According to ML-r²SCAN, PbVO₂(AsO₄) (P2₁/c, No. 14) has a bulk modulus of 69 GPa.

According to ML-r2SCAN+rVV10, melt-quenched amorphous Y–Hf–Al–O (13.5 at.% Y, 12 at.% Hf, 12 at.% Al and 62.4 at.% O) (remark: a learned potential made the glass) has an energy of formation ΔE_f of -3.64 eV atom⁻¹.

At the ML-r²SCAN level, the (010) surface of Pr7GaNb8O32 (C2) shows a surface formation energy of 0.90 J/m2.

According to ML-r²SCAN, Ca₂Au₄InGa₃(1 1 2) surface (P4̄m2, No. 115) has an E_vac − E_F of 3.93 eV.

According to ML-r2SCAN with HSE06 band edges, Rh_Ta in M-type HoTaO₄ (remark: further charges may be stable; 4f levels left out) has a (0/−) thermodynamic transition level above the valence band edge of 1.89 eV.

According to ML-r2SCAN+rVV10, the Pb (111)/B-terminated aluminium diboride-structured TaB₂ (0001) interface (remark: this method failed a lab check) has a work of separation of 1.36 J/m2.

At the ML model of a dielectric-dependent hybrid + SOC level, the β-(AlₓIn₁₋ₓ)₂O₃ (x = 0.75)/β-Al₀.₅In₀.₂₅Ga₁.₂₅O₃ heterojunction, (001) orientation, at the in-plane lattice constant of β-Ga₂O₃ (remark: this method failed a lab check) shows a conduction band offset (β-Al₀.₅In₀.₂₅Ga₁.₂₅O₃ relative to β-Al₁.₅In₀.₅O₃) of -0.59 eV.

According to ML-r2SCAN+rVV10, melt-quenched amorphous Al–Sr–Y–O–N (29.9 at.% Al, 13.2 at.% Sr, 5.9 at.% Y, 18.8 at.% O and 32.1 at.% N) (remark: a learned potential made the glass) has an E of 119 GPa.

At the ML-r²SCAN level, RuO3 (R-3c) shows an electrical resistivity at 300 K of 38.9 μΩ·cm.

According to ML-r²SCAN, Pt₂PbO₆(0 0 1) surface (P2/m, No. 10) has a surface formation energy of 0.67 J/m2.

According to ML-r2SCAN+rVV10, Bi and Ge on each other's sites in Bi₂GeSe₄ (R3̄m, No. 166) (charge: 0) has a formation energy of a pair of neighbouring anti-site defects of 0.03 eV.

According to ML-r2SCAN with HSE06 band edges, F on O's site in CuZn2O3 (Immm) (remark: further charges may be stable) has a (+/0) thermodynamic transition level above the valence band edge of 2.09 eV.